Surrogate-model predictions for possibly hypothetical materials (not simulated directly):

Q: What does ML-r²SCAN give for Zr3TlS (Pm-3m, #221)?
A: The ΔEf is -0.70 eV/atom.

Q: What does ML-r²SCAN give for a neutral N vacancy in Zr2NbN3 (P-3m1) (N-rich)?
A: The defect formation enthalpy ΔHf is 2.43 eV.

Task: estimate the ML-r²SCAN result for largely disordered Y on an Al2O3 substrate, with 7 O/nm² at the interface (remark: a learned potential made the glass).
Answer: work of separation W_sep without relaxation 3.45 J m-2

Q: What does ML-HSE06 with spin–orbit coupling give for Bi2TeS2 (R3m)?
A: The mh* is 0.59 m_0.

Q: What does ML-r2SCAN+rVV10 give for the Mo(110)–BaWO4(101) interface (remark: this method failed a lab check)?
A: The reversible work per unit area to separate the interface into two free surfaces is 0.70 J m-2.

Task: estimate the ML-r2SCAN with HSE06's shift result for glassy YO0.435N0.71 (remark: a learned potential made the glass; this method failed a lab check).
Answer: estimated band gap energy by the Tauc method 2.74 eV

Q: What does ML-RPBE give for the Rh7Ni5Be10 (0001) surface (R-3m, #166)?
A: The DFT (RPBE) adsorption energy for H* is -0.44 eV.

Task: estimate the ML-r2SCAN with HSE06 band edges result for the interface between Mg2La and ZnO(0001) (remark: this method failed a lab check).
Answer: φBn -0.18 eV